Estimates for ideal, clean interfaces

With estimated r²SCAN+rVV10, we obtain for Cmcm CaAg(001) on Pm-3m TbMg(100) an ideal work of separation of 1.74 J/m². With estimated r²SCAN+rVV10, we obtain for Fm-3m PbTe(100) on Fm-3m Li3Sb(100) an ideal work of separation of 0.99 J/m². With estimated r²SCAN+rVV10, we obtain for hexagonal La(0001)/KHgF₃(110) (remark: this method failed a lab check: work of separation) an ideal work of separation of 4.66 J/m². With estimated r²SCAN+rVV10, we obtain for NdPt₂(111)/trigonal GeO₂(101̄0) (remark: this method failed a lab check: work of separation) an ideal work of separation of 3.76 J/m². Calculations on Pt₃Ge(112)/LaCuO₃(112̄0) with estimated r²SCAN+rVV10 yield an ideal work of separation of 2.35 J/m². With estimated r²SCAN+rVV10, we obtain for IrO₂(101)/AlTi₄N₃(0001) an ideal work of separation of 6.32 J/m². Calculations on Ti₈C₅(011̄5)/Au(111) with estimated r²SCAN+rVV10 yield an ideal work of separation of 3.23 J/m². With estimated r²SCAN+rVV10, we obtain for Os(0001) bonded to AlN(112̄0) (wurtzite structure) (remark: this method failed its lab check) an ideal work of separation of 2.27 J/m². With estimated r²SCAN+rVV10, we obtain for Pb(001) bonded to Al-ended Ti₃AlC₂(0001) (312 MAX structure) (remark: this method has passed no lab check, and failed one on pairs that react) an ideal work of separation of 1.23 J/m². Calculations on Cu(001) on Ca-ended CaZrO3(010) (orthorhombic perovskite structure) with estimated r²SCAN+rVV10 (remark: this method failed a lab check: a work of adhesion's change between two substrates) yield an ideal work of separation of 1.11 J/m². Calculations on Fm-3m TaN(100) on Pnma Ni3B(010) with estimated r²SCAN+rVV10 yield an ideal work of separation of 3.91 J/m². With estimated r²SCAN+rVV10, we obtain for MgF₂(100)/SrAgP(0001) an ideal work of separation of 0.64 J/m². Calculations on PdCoO₂(0001)/SnTe(110) with estimated r²SCAN+rVV10 (remark: this method failed a lab check: work of separation) yield an ideal work of separation of 2.59 J/m². With estimated r²SCAN+rVV10, we obtain for Im-3m Cs(100) on P4/mmm BaNb4O6(001) an ideal work of separation of 0.74 J/m². With estimated r²SCAN+rVV10, we obtain for Fm-3m InTe(111) on P-3m1 Pd3P2S8(0001) (remark: this method failed a lab check: work of separation) an ideal work of separation of 0.29 J/m². Calculations on BiO₂(111̄)/CuRhO₂(011̄2) with estimated r²SCAN+rVV10 yield an ideal work of separation of 1.59 J/m².